{"formula": "orthorhombic YGe(001)/orthorhombic TiP₂S₆(100) interface", "xc": "ML-r2SCAN+rVV10 with HSE06 band edges", "remark": "this method failed a lab check", "electron barrier height [eV]": 0.43}
{"formula": "Ba₄SeS₃", "sg": "Pm-3m", "xc": "ML-r2SCAN+rVV10", "mh [mₑ]": 0.84}
{"formula": "K₂As₃", "sg": "Fmmm", "xc": "ML-r2SCAN and r2SCAN+rVV10", "high-frequency dielectric constant": 5.94}
{"formula": "CdBeSe₂", "sg": "I-42d", "xc": "ML-r²SCAN", "effective mass of electrons [mₑ]": 0.189}
{"formula": "B₂₇-TiB(001)/bcc W(110)", "xc": "ML-r2SCAN+rVV10", "remark": "this method failed a lab check", "W_sep [J m⁻²]": 5.22}
{"formula": "Cu₂AlSe₃", "sg": "P3₁21", "case": "(01-12) face", "xc": "ML-r2SCAN+rVV10", "E_vac − EF [eV]": 5.52}
{"formula": "LuNbO4", "sg": "C2/c", "case": "N on O's site", "xc": "ML-r2SCAN with HSE06 band edges", "remark": "further charges may be stable", "ε(0/-) − Ev [eV]": 1.83}
{"formula": "CdMgSe (Cd content 12.5%)/HgSe interface (substrate: InP(001))", "xc": "ML-HSE06 with spin–orbit coupling", "remark": "this method failed a lab check", "Ev(Cd₀.₁₂₅Mg₀.₈₇₅Se) - Ev(HgSe) [eV]": -1.23}
{"formula": "SrScInWN4", "sg": "Cc", "xc": "ML-HSE06", "formation energy per atom [eV/atom]": -0.83}
{"formula": "amorphous Ta₀.₅₃Zr₀.₃₄Al₀.₁₃O₂.₂", "xc": "ML-r2SCAN with HSE06's shift", "remark": "a learned potential made the glass; this method failed a lab check", "predicted Tauc gap [eV]": 4.82}
{"formula": "CeCu₂Ge₂", "sg": "P4/nmm", "xc": "ML-r²SCAN", "Drude plasma frequency [eV]": 3.38}
{"formula": "amorphous B–C–N–H (61 at.% B, 5 at.% C, 30 at.% N and 4 at.% H, 3.035 g/cm3)", "xc": "ML-r2SCAN+rVV10", "remark": "a learned potential made the glass", "Young modulus [GPa]": 563}
{"formula": "NbV₂W₂", "sg": "R-3m", "case": "tungsten vacancy hopping, path: the easiest", "xc": "ML-r2SCAN on a learned potential's paths", "migration energy [eV]": 2.21}
{"formula": "Nb₈In₁₆Si₂₆BN", "sg": "R3m", "xc": "ML-r²SCAN", "shear modulus G [GPa]": 54}
{"formula": "amorphous As60Y40 oxide", "xc": "ML-r²SCAN", "remark": "a learned potential made the glass", "predicted band gap Eg including band-tail states [eV]": 3.70}
{"formula": "In₂GaSb₃", "sg": "I-4m2", "case": "Sbᵢ diffusion, path: the easiest", "xc": "ML-HSE06 on a learned potential's paths", "migration energy [eV]": 0.38}